| Compound | Theory | Density [g/cm³] |
|---|---|---|
| a-Ge0.3Si0.1Te0.6 | an ML model of a learned potential | 5.01 |